Estimates, from a fitted model

Columns: ML-estimated band gap [electron volts]; ML-estimated formation enthalpy per atom [eV per atom]
KAlSiS$_4$ is 4.33, -1.3
SiFeAs is 0.38, -0.30
Ba2CaIn2As4 is 0.71, -0.9
Cs3Bi0.17Sb1.83Br9 is 2.48, -1.3
Li2Sn0.9Ge0.1TeO6 (Pnn2) is 4.16, -1.8
CeIn$_3$B$_2$S$_9$ is 2.09, -0.9
GaSb$_2$H$_4$NO$_7$ is 3.68, -1.3
KAg$_3$O$_2$ is 1.75, -0.54
Y4AlSiNSe8 is 2.19, -1.7
SrAl$_2$SiS$_6$ is 3.95, -1.5
B$_2$SI$_2$O$_{11}$ is 4.37, -1.3
BaReO$_4$ (P4$_2$/mnm) is 1.14, -2.4
SrP$_2$O$_4$ is 5.64, -2.6
Cs$_2$ZrBr$_{5.95}$I$_{0.05}$ is 3.51, -2.0
Ca$_2$NBr (P6$_3$/mmc) is 3.03, -1.6
Rb$_3$NaGe$_3$Se$_8$ is 2.24, -0.9